Estimated by a model fitted to DFT

ML-predicted r2SCAN+rVV10 gives Al4CO4(110) covered by YRh2(111) (remark: this method failed a lab check: work of separation) a work of separation of 2 J/m².